Estimates, from a fitted model

# ML-estimated energy gap [electron volts]; ML-estimated bulk modulus K [GPa]; ML-estimated mean atomic volume [Å³]
KIn(SO₄)₂ (P3̄, no. 147) = 5.38 27.3 13.9
MnGeO₃.₉₆Co₀.₀₄ = 2.11 138 10.4
Mg₂LaGaTe₅ = 1.16 35.9 30
SrPdBr (Pnma, no. 62) = 1.83 39.4 26
CeYZn₂Cr₄S₁₁ = 1.19 88 19.2
HoGeO3 = 4.93 142 13.6
NdTbO₃ = 4.96 150 14.8
KAgS (Pnma, no. 62) = 2.06 27.9 25